Neural-network predictions for materials that may not exist.

When Al4CuRuCa2 (Amm2, No. 38) is calculated with ML-r2SCAN, the R(633 nm) is 54.7 %.

When Rh2Ti9Y7La2 (Pc, No. 7) is calculated with ML-r2SCAN, the R(633 nm) is 57.4 %.

When Hf2ScSr3P6 (C2/m, No. 12) is calculated with ML-r2SCAN, the R(633 nm) is 40.0 %.

We ran ML-r2SCAN on RuMo2Si (Immm, No. 71) and found that its R(633 nm) is 56.5 %.